Cu(001) on Ti-ended Ti2GaC(0001) (211 MAX structure)
functional: ML-r2SCAN+rVV10
remark: this method failed a lab check
work of separation: 4.29 J/m²